Output of a DFT surrogate for known or invented materials.

Within ML-hybrid DFT (HSE06), copper at the gallium position in AgGaTeO (space group #9) (remark: further charges may be stable) is found to have a transition level above valence band (+1/0) of 0.01 eV.